Approximate values from a learned model for possibly hypothetical materials (not calculations):

[ML-PBEsol] orthorhombic V₃Fe₃Cu₉TeSe₁₂ (space group Cmce): rigidity modulus = 24.9 GPa
[ML-r2SCAN+rVV10] I4/mmm Hf3Te2(001) on P63mc AlN(10-10) (remark: this method failed a lab check): interface separation energy = 0.47 J/m2
[ML-HSE06 on a learned potential's paths] tetragonal Ba₄Hf₃TiO₁₂ (space group I4mm), Baᵢ diffusion, ion charge: 2, path: the easiest: migration energy barrier = 0.13 eV
[ML-r2SCAN with HSE06's shift] melt-quenched amorphous Y₅₄Ge₂₃Te₂₃ (remark: a learned potential made the glass; this method failed a lab check): estimated Eg (Tauc) = 2.06 eV